| crystal | symmetry | case | theory | remark | result |
|---|---|---|---|---|---|
| GaSnV2 | I4/mcm, tetragonal | (112) face | ML-r2SCAN meta-GGA | - | surface energy per unit area 1.3 J/m^2 |
| Mn3Ni2Si4 | P63/mcm, hexagonal | - | ML-r2SCAN meta-GGA | - | bulk modulus K 163 GPa |
| oP10-CrB4(001)/cubic BaSnO3(100) contact, lattice match 2 | - | - | ML-r2SCAN+rVV10 with HSE06 band edges | this method failed a lab check | n-type Schottky barrier -0.5 eV |
| O4SrTa3 | C2/m, monoclinic | - | ML-r2SCAN meta-GGA | - | shear modulus G 113 GPa |
| BiCl4Rb | Cmc21, orthorhombic | - | ML-r2SCAN meta-GGA | - | high-frequency dielectric constant ε_∞ (r2SCAN) 3.3 |
| P-3m1 PtS2(0001) on Pnnm RuSb2(110) | - | - | ML-r2SCAN+rVV10 with HSE06 band edges | - | valence band lineup (film measured from the substrate) -0.1 eV |
| GaSb2O5 | Pnma | - | ML-r2SCAN+U and PBEsol+U | - | total (electronic + ionic) dielectric constant 15 |
| Sb3Sr | C2/m, monoclinic | (201) face | ML-r2SCAN meta-GGA | - | surface energy per unit area 0.4 J/m^2 |
| CoTe12W5 | P-62m, hexagonal | - | ML-HSE06 hybrid DFT | - | estimated E_g 0.0 eV |
| As2Pt4Ti | P42/mnm, tetragonal | - | ML-r2SCAN meta-GGA | - | Drude plasma frequency 3.1 eV |
| Ni2Pt4Si | P-42m, tetragonal | - | ML-r2SCAN meta-GGA | - | bulk modulus K 229 GPa |
| Co3RuSc2 | R-3m, rhombohedral | (0001) face | ML-r2SCAN meta-GGA | - | E_vac − E_F 3.0 eV |
| delta-NOTa | - | - | ML-DD-r2SCANH with spin-orbit coupling | - | estimated E_g 2.9 eV |
| C20H12Cl2HgN2 | P2/c, monoclinic | - | ML-HSE06 hybrid DFT | - | estimated E_g 2.7 eV |
| junction between InGaN (In content 6.25%) and GaN on GaN(0001) | - | - | ML-HSE06+SOC | this method failed a lab check | valence band lineup (first layer measured from the second layer) 0.1 eV |
| α-Al | - | dilute Zn solute | ML-r2SCAN meta-GGA | - | ΔH_sol (elemental solute reference) 0.2 eV |
| CuZn(110) on ReB2(11−20) (rhenium diboride structure) | - | - | ML-r2SCAN+rVV10 | this method failed a lab check | ideal work of separation (W_sep) 3.8 J/m^2 |
| melt-quenched amorphous S-Sb-Ge (39 at.% Sb and 21 at.% Ge, balance S) | - | - | ML-r2SCAN+rVV10 | a learned potential made the glass | per-atom formation energy -0.1 eV per atom |
| amorphous C49N37Si14 at 3.070 g/cm³ | - | - | ML-r2SCAN+rVV10 | a learned potential made the glass | per-atom formation energy -0.1 eV per atom |
| CdGaBO4 | I-4 | - | ML-r2SCAN meta-GGA | - | bulk modulus K 140 GPa |
| AlSc4Zn | Pmmn, orthorhombic | (001) face | ML-r2SCAN meta-GGA | - | H adsorption energy (r2SCAN) -1.2 eV |
| Si(111)–Au2Pb interface | - | - | ML-r2SCAN meta-GGA | - | interface energy E_int 0.3 J/m^2 |
| AlCuGa | C2/m, monoclinic | - | ML-r2SCAN meta-GGA | - | estimated E_g 0.0 eV |
| Lu3Mn5O14 | R-3m, rhombohedral | (01-12) face | ML-r2SCAN+U | - | surface energy per unit area 1.5 J/m^2 |